- GaAs1−xSbx (x = 0.6875)–Al0.125Ga0.875As0.75Sb0.25 heterointerface (substrate: InP(001)): ML-HSE06+SOC (remark: this method failed a lab check) electron barrier from the first layer into the second -0.18 eV
- NaLaTe2 in P21/m: ML-r2SCAN hole mass 0.93 m_e